Estimated by a model fitted to DFT

crystal  space group  system  theory  remark  result
diamond-cubic germanium  -  Ag diffusing interstitially, q = +2  estimated HSE06 hybrid DFT  -  migration barrier 0.43 eV
zinc-blende GaAs  F-43m  F on As's site next to O on As's site  ML-HSE06 hybrid DFT  -  binding energy (positive if they attract) (between neutral defects) 0.98 eV
4H-carborundum  -  Ga substitutional on C adjacent to a Sn substitutional on C (Ga(C)–Sn(C))  ML-estimated HSE06 hybrid DFT  shallow levels aren't counted  transition level above valence band (0/-1) 1.69 eV
2H-tungsten(IV) selenide  P6₃/mmc  In substitutional on W adjacent to a Nb substitutional on W (In(W)–Nb(W))  ML-estimated HSE06 hybrid DFT  shallow levels aren't counted  transition level above valence band (-1/-2) 0.68 eV
HfSiO4  I41/amd  B on Si's site next to Lu on Hf's site  estimated HSE06 hybrid DFT  -  binding energy (positive if they attract) (Fermi level at the valence band's top) 0.85 eV
m-hafnium(IV) oxide  -  S substitutional on O adjacent to a Co interstitial defect (S(O)–Coᵢ)  ML-HSE06 hybrid DFT  -  binding energy (positive if they attract) (S_O(0) + Co_i(+2) → S_O–Co_i(+2)) 0.35 eV
alpha-aluminum(III) oxide  -  C substitutional on Al adjacent to a Ni interstitial defect (C(Al)–Niᵢ)  ML-predicted HSE06 hybrid DFT  -  binding energy (positive if they attract) (C_Al(-3) + Ni_i(-1) → C_Al–Ni_i(-4)) 3.74 eV
wurtzite AlN  P63mc  Se on N's site next to interstitial Cl  ML-predicted HSE06 hybrid DFT  -  binding energy (positive if they attract) (Se_N(+1) + Cl_i(0) → Se_N–Cl_i(+1)) 0.18 eV
zinc-blende ZnTe  -  Au diffusing interstitially, q = +1  ML-predicted r2SCAN meta-GGA  -  migration barrier 0.38 eV
cubic Y2O3  Ia-3  Cl on O's site next to Sc on Y's site  ML-HSE06 hybrid DFT  -  binding energy (positive if they attract) (Fermi level at mid-gap) 0.53 eV
cuprite red copper oxide  -  C substitutional on Cu adjacent to an O monovacancy (C(Cu)–V(O))  ML-predicted HSE06 hybrid DFT  -  binding energy (positive if they attract) (C_Cu(+1) + v_O(0) → C_Cu–v_O(+1)) 0.39 eV
wurtzite gallium mononitride  -  O diffusing interstitially, q = -2  ML-r2SCAN meta-GGA  -  migration barrier 1.65 eV
cubic scandium sesquioxide  Ia3̄  Ni interstitial defect adjacent to an O interstitial (Niᵢ–Oᵢ)  surrogate HSE06 hybrid DFT  -  binding energy (positive if they attract) (between neutral defects) 2.78 eV
monoclinic zirconium(IV) oxide  -  Ga substitutional on Zr adjacent to a W substitutional on Zr (Ga(Zr)–W(Zr))  surrogate HSE06 hybrid DFT  -  binding energy (positive if they attract) (between neutral defects) 3.14 eV
beta-Ga2O3  C2/m  As on O's site next to Fe on Ga's site  ML-HSE06 hybrid DFT  -  binding energy (positive if they attract) (As_O(-1) + Fe_Ga(0) → As_O–Fe_Ga(-1)) 0.18 eV
wurtzite beryllium monoxide  -  Li substitutional on Be adjacent to a F interstitial defect (Li(Be)–Fᵢ)  surrogate HSE06 hybrid DFT  -  binding energy (positive if they attract) (between neutral defects) 2 eV
cubic diindium trioxide  -  Lu substitutional on In adjacent to a Mg substitutional on In (Lu(In)–Mg(In))  ML-estimated HSE06 hybrid DFT  -  binding energy (positive if they attract) (Lu_In(0) + Mg_In(+1) → Lu_In–Mg_In(+1)) 0.2 eV
beta-trisilicon tetranitride  P6₃/m  Lu substitutional on Si adjacent to a Si monovacancy (Lu(Si)–V(Si))  ML-HSE06 hybrid DFT  -  binding energy (positive if they attract) (Lu_Si(+1) + v_Si(0) → Lu_Si–v_Si(+1)) 2.98 eV
fluorite calcium difluoride  -  Ga substitutional on Ca adjacent to an O interstitial defect (Ga(Ca)–Oᵢ)  ML-predicted HSE06 hybrid DFT  -  binding energy (positive if they attract) (Ga_Ca(+1) + O_i(+1) → Ga_Ca–O_i(+2)) -0.04 eV
rutile tin(IV) oxide  -  Y diffusing interstitially, q = +3  surrogate r2SCAN meta-GGA  -  migration barrier 1.1 eV
zircon-type ZrSiO₄  -  W substitutional on Zr adjacent to a Zn substitutional on Si (W(Zr)–Zn(Si))  ML-HSE06 hybrid DFT  shallow levels aren't counted  transition level below conduction band (+2/+1) 5.89 eV
cubic BAs  F-43m  Mg on B's site next to Si on B's site  ML-HSE06 hybrid DFT  -  binding energy (positive if they attract) (between neutral defects) 2.22 eV
wurtzite zinc monoxide  -  Mo substitutional on Zn adjacent to a Si substitutional on O (Mo(Zn)–Si(O))  estimated HSE06 hybrid DFT  shallow levels aren't counted  transition level above valence band (+2/+1) 1.88 eV
zinc-blende Si₀.₅Ge₀.₅  -  B substitutional on Si adjacent to a Pt substitutional on Si (B(Si)–Pt(Si)), an ordered alloy  surrogate HSE06 hybrid DFT  -  binding energy (positive if they attract) (B_Si(-1) + Pt_Si(+1) → B_Si–Pt_Si(0)) 0.31 eV